At the ML-r2SCAN level, glassy (ZnO)0.58(SnO2)0.29(GeO2)0.13 (remark: a learned potential made the glass) shows a DC dielectric constant of 13.4.